Estimated by a model fitted to DFT

ML-predicted HSE06 gives V_Ga-mediated Li_Ga diffusion in gallium oxide Ga2O3 (C2/m) (β-phase, q = -5) a migration barrier of 1.6 eV.
estimated r²SCAN gives migration of the hafnium interstitial in zirconium oxide ZrO2 (P2_1/c) (monoclinic, q = 0) a migration barrier of 2.36 eV.
surrogate r²SCAN gives S migration by the interstitial mechanism in SiGe (F-43m) (ordered zinc-blende, charge +2) a migration barrier of 1.28 eV.
ML-estimated r²SCAN predicts that migration of the phosphorus interstitial in Si3N4 (P6_3/m) (β-phase, q = +3) has a migration barrier of 0.65 eV.
ML-predicted r²SCAN gives migration of the nitrogen interstitial in hafnium oxide HfO2 (P2_1/c) (monoclinic, q = -1) a migration barrier of 1.91 eV.
ML-estimated HSE06 gives F migration by the vacancy mechanism in GaP (F-43m) (zinc-blende, on P's site, paired with a vacancy of P, charge +1) a migration barrier of 2.63 eV.
ML-estimated r²SCAN predicts that migration of the oxygen interstitial in molybdenum sulfide MoS2 (P6_3/mmc) (bulk 2H, q = -2) has a migration barrier of 1.56 eV.
ML-HSE06 gives migration of the copper interstitial in lithium tantalum oxide LiTaO3 (R3c) (rhombohedral, q = 0) a migration barrier of 1.26 eV.